# Machine-learning estimates for known or invented materials (not calculations)

| crystal | symmetry | system | method | result |
|---|---|---|---|---|
| Lu2VC3 | P-3m1 | (10-12) surface | ML-r2SCAN | work function 3.52 eV |
| Y₆Zn₂RhO₅ | P4₁22 | - | ML-HSE06 | predicted band gap 0.00 eV |